Machine-learning estimates, not calculations

GdGaO3(100) on top of SnTe(110) / estimated r²SCAN+rVV10 / work per unit area to separate the interface into two free surfaces: 0.49 J/m2